| Crystal | Space group | Functional | Remark | Result |
|---|---|---|---|---|
| amorphous MgO-SiO2-TiO2 (41 mol% SiO2 and 8 mol% TiO2, balance MgO) | - | ML-HSE06 hybrid DFT | a learned potential made the glass | estimated gap with tail states 4.68 eV |
| Ni3Sb contact on germanium(110) | - | ML-r2SCAN meta-GGA | - | interface energy 0.40 J/m² |
| Zn2RhCuN | P4/mmm | ML-r²SCAN+rVV10 | - | plasma frequency 4.80 eV |
| Cs2K2MgIn2P4 | Pccm | ML-r²SCAN+rVV10 | - | estimated band gap 1.55 eV |